Estimates, from a fitted model

For each compound: ML-estimated formation enthalpy [eV/atom]; ML-estimated volume per atom [Å³/atom]; ML-estimated isotropic shear modulus [GPa]; ML-estimated thermal conductivity [W/mK]
Gd9Ge2In3La2O25 -3.2 14.3 56 1.8
Au2Ga3 -0.22 18.2 22.2 36
SbTeCl -0.45 30 12.3 1.2
Ni3Os 0.05 11.7 111 48
CaPt3 -0.68 16.8 71 34
ordered Mg0.375Cd0.625 (I4/mmm) -0.08 21 18.6 64
Cl18Cs7IIn4 -1.8 33 6.4 0.51
O4PdW -1.7 12.3 40.9 7.0
K3MnB2H11 -0.29 12.2 10.4 1.8
LiLaO2 -3.1 13.4 52 2.9
Ti4Sn -0.30 17.8 47.6 3.9
ScAl1.4Zn1.6 -0.48 17.0 59 58
ClLuSe -2.3 27 19.1 3.7
Br3N11Zr9 -1.8 14.7 67 8
Ni2Y5 -0.28 26 17.2 1.2
MgS4W -0.9 22 19.5 2.6